A fitted model's guesses for materials that may not exist:

When Ag(111) bonded to α-cristobalite-type SiO2(111) is calculated with ML-r²SCAN+rVV10 with HSE06 band edges, the n-type barrier height is 4.79 eV.